Surrogate-model predictions for real and hypothetical materials (not calculations):

We ran ML-DFT (r2SCAN) on Hf4TiNa2O11 (F222) and found that its rigidity modulus is 59 GPa. When Mo8V5Mn2Ba2O37 (P-1) is calculated with ML-r2SCAN+U and HSE06, the static dielectric constant is 13.6.